# Values estimated by a neural network for possibly hypothetical materials (not simulated directly)

formula	space group	method	remark	result
Y2B5	P21/c	ML-DFT-r2SCAN	-	G-modulus 107 GPa
VNi₂Ga/Ga₂AsP(001) Schottky junction	-	ML-DFT-r2SCAN	-	areal energy density of the interface 0.67 J m-2
junction between In₀.₁₂₅Ga₀.₈₇₅Sb and In₀.₆₂₅Al₀.₃₇₅As₀.₇₅Sb₀.₂₅ grown on InAs₀.₈₁₂₅Sb₀.₁₈₇₅(001)	-	ML-HSE06 with spin–orbit coupling	this method failed a lab check	Ec(In₀.₆₂₅Al₀.₃₇₅As₀.₇₅Sb₀.₂₅) - Ec(In₀.₁₂₅Ga₀.₈₇₅Sb) -0.26 eV
HfP2O7	Pa-3	ML-DFT-r2SCAN	-	optical permittivity ε_opt 2.64
K2 O9 Th4	C2/m	ML-DFT-r2SCAN	-	bulk modulus B 88 GPa
Cr2 F13 V2(010) surface	P1̄	ML-DFT-r2SCAN	-	surface energy γ 0.64 J m-2
Cd5 Cu1 Rh4(120) surface	P4/m	ML-DFT-r2SCAN	-	surface energy γ 1.34 J m-2
Si16BC14N	I-42m	ML-DFT-r2SCAN	-	estimated bandgap energy 1.18 eV
film of hexagonal ZrB₂(112̄0) on orthorhombic SrHfO₃(010)	-	ML-r2SCAN+rVV10	this method failed a lab check	separation work 2.22 J m-2
amorphous SiO₂/HfO₂ with a mixed-oxide dipole layer (75% Gd, 25% Sr)	-	ML-DFT-r2SCAN	a learned potential made the glass; this method failed a lab check; the HfO2 is largely crystalline	Vt shift -0.671 V
RbVO(PO4)	P212121	ML-DFT-HSE06	-	optical permittivity ε_opt 2.52
junction between In₀.₁₈₇₅Al₀.₁₂₅Ga₀.₆₈₇₅As and Si₀.₇₈₁₂₅Ge₀.₂₁₈₇₅ grown on GaAs(001)	-	ML-HSE06 with spin–orbit coupling	this method failed a lab check	Ec(Si₀.₇₈₁₂₅Ge₀.₂₁₈₇₅) - Ec(In₀.₁₈₇₅Al₀.₁₂₅Ga₀.₆₈₇₅As) -0.39 eV
Mn3MoSe6	R-3	ML-DFT-r2SCAN	-	E_f -0.68 eV per atom
As4 Ge2 Mn1 Zn1	I4̄2m	ML-r2SCAN+rVV10	-	bulk modulus B 67 GPa
film of cubic Ir(111) on trigonal CaCd₂Sb₂(0001)	-	ML-r2SCAN+rVV10	this method failed a lab check	separation work 2.03 J m-2
Al3 Au2 Hf1 Ni1 Tl2	Amm2	ML-DFT-r2SCAN	-	bulk modulus B 95 GPa